sodium pertechnetate (I4_1/a) by an ML model of an optimally tuned hybrid with spin-orbit coupling => estimated band gap 5.5 eV
InAlP2(110) covered by MnSi by ML-DFT (r2SCAN) => interface energy 2.1 J/m²
Ta2Ni3Pt2 (C2/m) by ML-r2SCAN+rVV10 => bulk modulus 259 GPa
AgGeHgSiS4 (I-4), V(Ge)^{×}, germanium chemical potential at its upper limit by ML-DFT (r2SCAN) => defect formation energy 0.3 eV